Machine-learning estimates, not calculations

Task: estimate the ML-estimated r2SCAN+rVV10 result for SrHCl(001) on AuI(001).
Answer: work of separation 0.25 J/m2